These calculated values have been blurred a little, so none is exact

4H-silicon carbide, complex of F substituting for C and a C antisite on the Si site (F_C–C_Si) / approximate HSE06 hybrid DFT / (+2/+1) thermodynamic transition level above the valence band edge 1.55 eV
wurtzite aluminum nitride in No. 186, complex of Ga substituting for Al and C substituting for N (Ga_Al–C_N) / approximate HSE06 hybrid DFT (remark: C_N–Ga_Al(+5) may not be converged) / (+5/+1) thermodynamic transition level above the valence band edge 0.45 eV
wurtzite GaN in P63mc, F on N's site next to F on N's site / approximate HSE06 hybrid DFT / (+4/+2) thermodynamic transition level above the valence band edge 1.3 eV
2H-molybdenum disulfide, complex of P substituting for S and O substituting for S (P_S–O_S) / approximate HSE06 hybrid DFT / (0/-1) thermodynamic transition level above the valence band edge 0.64 eV
α-quartz silica, complex of C substituting for O and C substituting for O (C_O–C_O) / approximate HSE06 hybrid DFT / (0/-1) thermodynamic transition level above the valence band edge 6.41 eV
rutile GeO2 in P42/mnm, N on O's site next to a vacancy of O / approximate HSE06 hybrid DFT / (+2/+1) thermodynamic transition level above the valence band edge 1.42 eV
zincblende cadmium telluride, complex of a Cd monovacancy and Ag substituting for Cd (V_Cd–Ag_Cd) / approximate HSE06 hybrid DFT (remark: Ag_Cd–v_Cd(-3) is lower with its parts further apart; Ag_Cd–v_Cd can rearrange into a lower defect) / (-2/-3) thermodynamic transition level above the valence band edge 1.03 eV
ferroelectric orthorhombic hafnium oxide, complex of Si substituting for Hf and N substituting for O (Si_Hf–N_O) / approximate HSE06 hybrid DFT (remark: some electrons of N_O–Si_Hf(-3) may be the host's own; N_O–Si_Hf(-6) may not be converged; some electrons of N_O–Si_Hf(-6) may be the host's own) / (-3/-6) thermodynamic transition level above the valence band edge 6.08 eV